Estimates for ideal, clean interfaces

nickel (100)/aluminum phosphide (100) by ML-r2SCAN+rVV10 (remark: this method failed a lab check: work of separation) → work of separation W_sep 3.57 J/m^2
Mo3Te4 (10-11)/Bi12GeO20 (100) by ML-r2SCAN+rVV10 (remark: this method failed a lab check: work of separation) → work of separation W_sep 0.5 J/m^2